Machine-learned estimates follow: all values approximate what the named method would give, and none is a calculation or measurement. Some random noise has been added.

Next is one La atom in place of a host Ga atom and interstitial Pd side by side in wurtzite GaN (remark: all defects neutral), where estimated HSE06 puts the defect-pair binding energy at about 0.4 eV.
For a vacant Zr site and B occupying one Hf site in adjacent positions in the HfZrO4 lattice (remark: all defects neutral), we find the estimated HSE06 pairwise binding energy to be about -0.55 eV.
With the estimated HSE06 functional, the pair binding energy (energy of the isolated neutral defects minus that of the neutral pair) for an empty S lattice site and a single Co atom replacing Mo side by side in bulk 2H-MoS2 works out to about 2.4 eV.
With exchange and correlation described by estimated HSE06, the pair binding energy for rutile GeO2 with interstitial Pd sitting right next to the As-on-Ge substitution (remark: all defects neutral) is 0.91 eV.
Result for the C_Si substitutional defect and interstitial Pt on neighbouring sites in zircon, ZrSiO4, estimated HSE06 level, binding energy (cost of moving the two defects far apart, all species neutral): about 2.4 eV.
